Machine-learning estimates, not calculations

crystal  theory  remark  interfacial work of separation [J/m²]
P63/mcm Hf5Si3(0001) on Pnma Pt3Ge2(101)  surrogate r2SCAN+rVV10  -  4.18
V(110) on KBr(001) (rock salt structure)  surrogate r2SCAN+rVV10  this method failed a lab check: a work of adhesion's change between two substrates  0.49
rhombohedral Bi3Se4 (0001)/tetragonal CaWO4 (001) junction  surrogate r2SCAN+rVV10  this method failed a lab check: work of separation  0.29
hexagonal NbAu2 (11-20)/tetragonal OsAl2 (101) junction  surrogate r2SCAN+rVV10  this method failed a lab check: work of separation  3.53
orthorhombic Ru5Si3 (100)/cubic Al (111) junction  surrogate r2SCAN+rVV10  -  4.11
hexagonal Tl (0001)/tetragonal CoSn2 (101) junction  surrogate r2SCAN+rVV10  -  1.06
Fd-3m HfMo2(110) on R-3m SnSb2Te4(0001)  surrogate r2SCAN+rVV10  this method failed a lab check: work of separation  2.73
cubic Cu (111)/cubic Co (110) junction  surrogate r2SCAN+rVV10  -  3.31
tetragonal TaRu (101)/rhombohedral Bi (0001) junction  surrogate r2SCAN+rVV10  -  1.82
P6/mmm MgB2(10-10) on I4/mcm KInTe2(110)  surrogate r2SCAN+rVV10  this method failed a lab check: work of separation  1.36
Pnma YScO3(110) on Fm-3m K2SiF6(111)  surrogate r2SCAN+rVV10  -  0.72
cubic Ag (111)/tetragonal Ba2PbO4 (110) junction  surrogate r2SCAN+rVV10  this method failed a lab check: work of separation  0.99
hexagonal La10Si8O3 (10-10)/cubic Ir (111) junction  surrogate r2SCAN+rVV10  -  3.85
orthorhombic GeSe (100)/trigonal Mg3Sb2 (0001) junction  surrogate r2SCAN+rVV10  -  0.63
P42/mnm SnO2(100) on Fm-3m RbCl(100)  surrogate r2SCAN+rVV10  -  0.42
F-43m BN(100) on F-43m BeS(110)  surrogate r2SCAN+rVV10  -  0.96
I-42d CuAlS2(110) on P63/mmc MoTe2(0001)  surrogate r2SCAN+rVV10  -  0.26
orthorhombic ZrGe (110)/orthorhombic PtSi (101) junction  surrogate r2SCAN+rVV10  -  2.6
hexagonal Ti3Al (10-10)/monoclinic TaSb2 (10-1) junction  surrogate r2SCAN+rVV10  -  2.87
orthorhombic Cu3Al (100)/cubic Ni3Si (110) junction  surrogate r2SCAN+rVV10  -  3.81
cubic Rb2Te (110)/rhombohedral RbHoO2 (0001) junction  surrogate r2SCAN+rVV10  -  0.18
cubic YbPd (111)/cubic YSe (100) junction  surrogate r2SCAN+rVV10  -  1.84
Pnma TlAgTe(101) on P42/mnm SnO2(101)  surrogate r2SCAN+rVV10  -  0.9
InSe (0001) (P6_3/mmc)/trigonal BaMg2Bi2 (0001) junction  surrogate r2SCAN+rVV10  -  0.31